Estimates, from a fitted model

Columns: ML-estimated lattice thermal conductivity [W/mK]; ML-estimated enthalpy of formation [eV/atom]; ML-estimated bulk modulus [GPa]; ML-estimated heat conductivity [W/(m K)]; ML-estimated elastic modulus [GPa]
SiNbGa: 9.5, -0.52, 154, 15, 240
Co-In-Pb compound CoIn0.9Pb0.1: 3.17, -0.05, 122, 12, 150
orthorhombic strontium gallium antimonide (Sr5Ga2Sb6) (Pnma): 0.95, -0.9, 39.7, 1.1, 56
potassium selenide (KSe): 0.75, -1.1, 18.3, 1.1, 23
osmium indium oxide (OsIn2O): 4.73, -0.61, 125, 7.4, 140
silver mercury tin telluride (Ag2HgSnTe4): 0.51, -0.15, 39.8, 0.80, 37
ZnSe0.7S0.3: 13.6, -0.9, 69, 7.0, 80
niobium tantalum cobalt oxide (Nb0.752Ta0.048CoO): 10.0, -1.5, 222, 12, 240